Neural-network predictions for known or invented materials (not first-principles results).

Task: estimate the ML-r²SCAN with HSE06 band edges result for the diamond(110)–N interface (remark: this method failed a lab check).
Answer: electron barrier 3.94 eV

Q: What does ML-r²SCAN+rVV10 give for tetragonal Cu2HgGeS4(001) on cubic SrZrO3(100) (remark: this method failed a lab check)?
A: The work of separation is 0.93 J/m².

Task: estimate the ML-r²SCAN result for Sr3Mg9Al4Co3 (P4/mmm).
Answer: formation energy -0.03 eV per atom

Q: What does ML-r²SCAN with hybrid band edges give for amorphous Si0.9Al0.1O1.95 on monolayer WSe2 (remark: a learned potential made the glass; this method failed a lab check)?
A: The electron barrier is 2.22 eV.

Task: estimate the ML-r²SCAN+rVV10 result for MgGa2Se4 (P-3m1).
Answer: mean electron effective mass 0.147 electron masses

Q: What does ML-r²SCAN+rVV10 with HSE06 band edges give for F-43m ZnTe(110) on Fm-3m PbTe(100), fit 2?
A: The valence offset (film less substrate) is -0.17 eV.

Q: What does ML-r²SCAN give for Sb8Te13As8Ir3 (P2/m)?
A: The shear modulus is 27.4 GPa.

Task: estimate the ML-r²SCAN with HSE06's shift result for amorphous SiO2-ZrO2-HfO2-La2O3 (33.2 mol% ZrO2, 13.9 mol% HfO2 and 7 mol% La2O3, balance SiO2) (remark: a learned potential made the glass; this method failed a lab check).
Answer: predicted Tauc gap 5.68 eV

Task: estimate the ML-r²SCAN result for Pb3(SO3)2Cl2 (C2/c).
Answer: bulk modulus 39.3 GPa

Q: What does ML-HSE06 with spin–orbit coupling give for InAs0.3125P0.6875/AlAs on GaAs(001) (remark: this method failed a lab check)?
A: The electron barrier from the first layer into the second is 0.45 eV.

Q: What does ML-r²SCAN give for a neutral platinum vacancy in NaPtGa2 (P-3m1) (platinum-rich environment)?
A: The formation energy is 2.42 eV.

Q: What does an ML model of a dielectric-dependent hybrid with spin–orbit coupling give for the CaTiO3/Sr0.5Pb0.5Sn0.75Ti0.25O3 heterojunction (substrate: Sr0.5Pb0.5Hf0.75Ti0.25Se3(001)) (remark: this method failed a lab check)?
A: The hole barrier from the first layer into the second is -0.55 eV.

Q: What does ML-r²SCAN give for Cr6Cu2Al (Immm)?
A: The formation energy is 0.09 eV per atom.

Q: What does ML-HSE give for CsMnO4 (Pnma)?
A: The predicted band gap is 3.68 eV.

Q: What does ML-r²SCAN, quasi-harmonic to first order give for MgAl (P213)?
A: The mean linear thermal expansion at 300 K by r2SCAN is 19.6 10⁻⁶/K.

Task: estimate the ML-r²SCAN result for a neutral silver vacancy in Mg2Ag8Sn (C2/m) (silver-rich environment).
Answer: formation energy 0.46 eV

Task: estimate the ML-r²SCAN result for BaFPd4Sn2 (P-6m2).
Answer: plasma frequency 4.85 eV

Task: estimate the ML-r²SCAN+rVV10 with HSE06 band edges result for tetragonal CaHI(001) on a cubic Si(100) substrate.
Answer: valence offset (film less substrate) -1.72 eV

Q: What does ML-HSE06 on a learned potential's paths give for oxygen vacancy diffusion in BYO3 (Pnma) (ion charge: -2, path: the easiest)?
A: The migration barrier is 0.55 eV.

Task: estimate the ML-r²SCAN+rVV10 result for a (110)-oriented surface of NaPtRhO4 (Imma) (from the bulk band edges).
Answer: ionization potential 4.78 eV

Q: What does ML-r²SCAN+rVV10 give for a (31-1)-oriented surface of SrLa3MgAlTe8 (Cc)?
A: The surface energy is 0.56 J/m².

Q: What does ML-r²SCAN give for Ba in hcp Co at 650 K?
A: The free energy of segregation to grain boundaries is -2.05 eV.

Q: What does ML-r²SCAN with HSE06's shift give for amorphous Ge27Sb6Se67 (remark: a learned potential made the glass; this method failed a lab check)?
A: The predicted Tauc gap is 1.65 eV.

Task: estimate the ML-r²SCAN+rVV10 result for tetragonal NaMgAs(001) on cubic TaN(100) (remark: this method failed a lab check).
Answer: work of separation 0.62 J/m²